formula & space group & theory & largest atomic moment [μB] \\
\hline
V6ReSe11S3 & R3 & ML-r²SCAN+D4 & 1.27 \\